# Estimates from a network trained on simulations for possibly hypothetical materials

With ML-DFT-r2SCAN, we obtain for the tetragonal Ag2O4S(001) surface (I-42m, tetragonal) an ionization energy of 6.08 eV.